A fitted model's guesses for materials that may not exist (not calculations):

We ran ML-r2SCAN on tetragonal Mg-Ru-Sn compound Mg2RuSn9 (P4/mmm) and found that its G-modulus is 14.5 GPa. When amorphous Al57Cu27Hf16 oxynitride with 24% N is calculated with ML-r2SCAN+rVV10 (remark: a learned potential made the glass), the density is 5.14 g/cm³. We ran an ML model of the study of a defect (r2SCAN+rVV10, against HSE06's band edges, with one trapped carrier's self-interaction removed) on silver substituting for magnesium (AgMg) in rhombohedral Mg2TeSe (R3m) (remark: further charges may be stable) and found that its defect formation energy E_f (EF at midgap, most favorable chemical potentials) is 0.52 eV. When orthorhombic Ca25Mg7O32 (calcium magnesium oxide) (Fmmm) is calculated with ML-HSE06, the high-frequency dielectric constant is 3.23.